The following values are all machine-learning estimates of the named functional's results, rather than calculations or measurements. Some random noise has been added.

Result for the magnesium–tellurium complex (Mg(Ge)–Te(Ge)) in germanium, ML-HSE06 hybrid DFT level, binding energy E_b for neutral pair from neutral constituents (> 0 is attractive): 2.64 eV.
This section concerns an interface between Ni3Ge and silicon(100) containing substitutional Zn on the Si site (remark: an idealized interface), whose energy of segregation (dopant at the optimal interface site minus dopant in the semiconductor) in ML-r2SCAN meta-GGA is -2.0 eV.
What does ML-HSE06 hybrid DFT give for the pairing energy (> 0 is attractive) for neutral pair from neutral constituents of H on O's site next to interstitial Ag in ceria (CeO2) (Fm-3m)? 1.61 eV.
Estimated segregation energy (final minus initial energy as the dopant leaves the semiconductor interior for the best interface site) for the Ag interstitial at the silicon(100) face beneath a layer of a-Si0.9Ge0.1O2 (remark: an idealized interface; a learned potential made the glass) (ML-r2SCAN meta-GGA): -2.5 eV.
In ML-r2SCAN meta-GGA, the work of separation (relaxed, with the impurity staying on whichever surface gives the lower energy) associated with platinum(111) on rhenium trioxide-structured rhenium trioxide (110) with an amount of B equivalent to 0.71 ML between them (remark: not checked against measurements) is 1.1 J/m2.
In ML-r2SCAN meta-GGA, the work of separation (relaxed, with the impurity staying on whichever surface gives the lower energy) associated with the iridium(001)/bixbyite-structured yttrium oxide (110) interface after the addition of Zr at a dose of 5.1e14 cm^-2 (remark: not checked against measurements) is 2.50 J/m2.
For a system consisting of silicon replacing tin next to a vacant oxygen site (Si_Sn–Va_O) in tetragonal stannous oxide, the ML-HSE06 hybrid DFT pair binding energy (neutral pair from neutral constituents, positive means attraction) is 0.9 eV.
Checked the ML-r2SCAN+rVV10 relaxed interfacial work of separation for gallium(010) on fluorite-structured thorium dioxide (110) with Mg at 6.3 atoms per nm² where the two meet (remark: this method failed a lab check: a work of adhesion's change between two substrates) and got 1.4 J/m2.
Next is osmium(0001) deposited over an amount of N equivalent to 0.43 ML on hafnium oxide (101) (tetragonal zirconia type) (remark: not checked against measurements), where ML-r2SCAN meta-GGA puts the work of separation (relaxed, with the impurity staying on whichever surface gives the lower energy) at 0.68 J/m2.
Evaluating the Eb for neutral defects (positive = bound) for Zr on Si's site next to interstitial Mn in zinc-blende SiGe (F-43m, an ordered alloy) with ML-HSE06 hybrid DFT gives 0.5 eV.
For interstitial Au next to interstitial Li in zinc-blende SiGe (F-43m, an ordered alloy), the E_b for neutral defects (isolated defects minus complex) expected from ML-HSE06 hybrid DFT is 0.7 eV.
